Surrogate-model predictions

MgO (magnesia), Be dopant on a Mg site neighboring the Mg self-interstitial (Be_{Mg}–Mg_{i})
functional: ML-estimated HSE06
E_bind (neutral pair from neutral constituents, energy cost of separating the pair): 2.32 eV

wurtzite AlN in P63mc, La on Al's site next to Mn on Al's site
functional: ML-estimated HSE06
E_bind (neutral pair from neutral constituents, energy cost of separating the pair): 0.36 eV

corundum (aluminium oxide), Be dopant on an Al site neighboring Cu at an interstitial site (Be_{Al}–Cu_{i})
functional: ML-estimated HSE06
E_bind (neutral pair from neutral constituents, energy cost of separating the pair): 7.64 eV

HfSiO4 (hafnium orthosilicate) in I41/amd, In dopant on a Hf site neighboring a vacant O site (In_{Hf}–Va_{O})
functional: surrogate HSE06
E_bind (In_{Hf}′ + Va_{O}•• -> (In_{Hf}–Va_{O})•, energy cost of separating the pair): 1.16 eV

ZnSe (zinc(II) selenide), C dopant on a Zn site neighboring H at an interstitial site (C_{Zn}–H_{i})
functional: ML-HSE06
E_bind (Fermi energy at the valence band edge, energy cost of separating the pair): 0.19 eV

C-type yttrium(III) oxide, B dopant on an Y site neighboring a Ge dopant on an Y site (B_{Y}–Ge_{Y})
functional: estimated HSE06
E_bind (B_{Y}• + Ge_{Y}• -> (B_{Y}–Ge_{Y})••, energy cost of separating the pair): 0.74 eV

HfO2 in Pca21, interstitial H next to interstitial Mn
functional: ML-predicted HSE06
E_bind (H_{i}• + Mn_{i}••• -> (H_{i}–Mn_{i})••••, energy cost of separating the pair): -0.32 eV

rutile germanium oxide, Se dopant on an O site neighboring a Te dopant on an O site (Se_{O}–Te_{O})
functional: ML-estimated HSE06
E_bind (Se_{O}× + Te_{O}× -> (Se_{O}–Te_{O})×, energy cost of separating the pair): 0.38 eV

Si (elemental silicon), substitutional Y atom neighboring F at an interstitial site (Y_{Si}–F_{i})
functional: ML-estimated HSE06
E_bind (Y_{Si}× + F_{i}• -> (Y_{Si}–F_{i})•, energy cost of separating the pair): 1.08 eV

monoclinic zirconium oxide in P21/c, C dopant on a Zr site neighboring a Si dopant on a Zr site (C_{Zr}–Si_{Zr})
functional: ML-HSE06
E_bind (C_{Zr}• + Si_{Zr}× -> (C_{Zr}–Si_{Zr})•, energy cost of separating the pair): 1.21 eV

4H-carborundum, Cl at an interstitial site neighboring Ni at an interstitial site (Cl_{i}–Ni_{i})
functional: surrogate HSE06
E_bind (Cl_{i}• + Ni_{i}• -> (Cl_{i}–Ni_{i})••, energy cost of separating the pair): 0.02 eV

wurtzite beryllia, W_{i} diffusion, q = +6
functional: ML-HSE06
migration barrier: 3.8 eV